Estimates, from a fitted model

For each compound: ML-estimated energy gap [electron volts]; ML-estimated incompressibility [gigapascals]; ML-estimated Debye θ [K]; ML-estimated volume per atom [Å³]
P-3m1 Hf2N2O | 3.17 222 431 12.2
Cs2GeAs2 | 1.30 16.5 137 36
Yb0.1TiLa1.9CoO6 | 1.56 160 453 12.2
P0.85Ge0.15 | 0.94 30.2 327 20
holmium indium strontium telluride (HoInSr2Te5) | 1.40 33.4 179 33
InP0.96Sb0.04 | 1.25 68 296 26
K4SrAs2S8 | 2.65 19.6 211 27
Cd3As1.81P0.19 | 0.17 57 190 25
Nb2Sb2PbO11 | 3.05 104 412 13.2
P2/c NaFe0.92Ga0.08W2O8 | 2.29 117 374 11.9
Pr3WBr2.94Cl0.06O6 | 3.29 87 290 16.9
K2MgSi3Se8 | 2.96 22.0 192 28
TlGaS1.8Te0.2 | 2.45 32.2 178 25
Li0.75H0.25CdBO3 | 4.25 86 394 10.8
P21/c Y0.04La2.96B2N5 | 3.13 120 405 14.1
Rb5Na6(BO2)11 | 5.63 40.1 351 13.1
ZnSiAg2Te4 | 1.60 43.1 179 29
TlCuHfS2.4Se0.6 | 1.21 47.2 204 22
La10TmW3Cl9O21 | 3.86 97 330 16.0
RbTeB2S7 | 2.66 16.8 210 23
Sb2Se0.96S2.04 | 1.37 29.2 202 25
P4/mnc Cs6SeI4 | 3.84 12.1 113 49
BrClPb0.9Sn0.1 | 3.69 28.2 132 28
Rb3Ce10C4F21 | 2.37 63 285 16.9